Approximate values from a learned model (not calculations).

formula & symmetry & system & functional & remark & result \\
\hline
Rb$_4$In$_2$Te$_5$ & P2$_1$/c, no. 14 & - & ML-DD-r2SCANH with spin-orbit coupling & - & predicted energy gap 2.75 eV \\
Li$_3$MnPtO$_6$ & C2, no. 5 & - & ML-r2SCANh & - & predicted energy gap 0.35 eV \\
Pt$_3$Sn(110) surface & I4/mcm, no. 140 & - & ML-r2SCAN & - & surface energy per unit area 1.58 J m⁻² \\
In$_2$HfO$_5$ & Pnma, no. 62 & - & ML-r2SCAN and HSE06 & - & electronic contribution to the dielectric constant 4.44 \\
BaHfWO$_6$(201) surface & Pnma, no. 62 & - & ML-r2SCAN & - & ionization potential (IP) 6.47 eV \\
GeN2S2O8F6 & P21/c & Ge on N's site, in the growth that favours it most & ML-r2SCAN with HSE06 band edges & further charges may be stable & defect formation energy E^f for a mid-gap Fermi level 3.14 eV \\
RhPb2 on GaAs(001) & - & - & ML-r2SCAN with HSE06 band edges & this method failed a lab check & electron barrier height 0.75 eV \\
a-Ta$_{0.76}$Sr$_{0.24}$O$_{2.14}$ & - & - & ML-r2SCAN & a learned potential made the glass & dielectric constant κ (static) 16.8 \\
Fm-3m Pd(100) on Fm-3m CaO(100) & - & - & ML-r2SCAN+rVV10 & this method failed a lab check & interface separation energy 1.19 J m⁻² \\
TbBi$_3$Te$_6$ & P2$_1$/m, no. 11 & - & ML-HSE06 & 4f levels left out & predicted energy gap 0.98 eV \\
LaScO$_3$/PbSnO$_3$ heterostructure grown on KTaO$_3$(001) & - & - & an ML model of a dielectric-dependent hybrid+SOC & this method failed a lab check & E$_v$(LaScO$_3$) - E$_v$(PbSnO$_3$) -0.50 eV \\
stack of two CuGe$_2$Cl monolayers & - & - & ML-r2SCAN+rVV10 & this method failed a lab check & separation work 0.317 J m⁻² \\
Ti & P63/mmc & dilute Mo solute & ML-r2SCAN & - & enthalpy of solution from the pure element 0.59 eV \\
LaSc$_{0.75}$In$_{0.25}$O$_3$/LaAl$_{0.75}$Sc$_{0.25}$O$_3$ heterostructure grown on KTaO$_3$(001) & - & - & an ML model of a dielectric-dependent hybrid+SOC & this method failed a lab check & E$_v$(LaSc$_{0.75}$In$_{0.25}$O$_3$) - E$_v$(LaAl$_{0.75}$Sc$_{0.25}$O$_3$) -0.04 eV \\
Ca6Mg4V5H5O20 & Cm & (010) surface & ML-r2SCAN+rVV10 & - & ionization potential (IP) 4.22 eV \\
Ba$_7$SrTi$_8$O$_{24}$ & I4mm, no. 107 & Zr replacing Ti ($\mathrm{Zr_{Ti}}$) & an ML model of the study of a defect (r2SCAN, against HSE06's band edges) & further charges may be stable & energy of formation of the defect with the Fermi energy at the gap centre, in the growth limit that favours it 0.06 eV \\